ML estimates for real and hypothetical materials (not first-principles results).

ML-HSE06 + SOC run on In0.5625Ga0.4375As0.1875Sb0.8125/Hg0.6875Zn0.3125S0.75Se0.25 heterojunction, (110) orientation, at the in-plane lattice constant of Ge (remark: this method failed a lab check) finished: ΔE_v (In0.5625Ga0.4375As0.1875Sb0.8125 relative to Hg0.6875Zn0.3125S0.75Se0.25) = 1.61 eV